Values estimated by a neural network for known or invented materials

We ran ML-r2SCAN+rVV10 on monoclinic Fe2Se3S (#4) and found that its mh is 2.38 m_0. When a (100)-oriented surface of monoclinic In9Al3BeO19 (#12) (from the bulk band edges) is calculated with ML-r2SCAN, the valence band maximum below the vacuum level is 6.50 eV.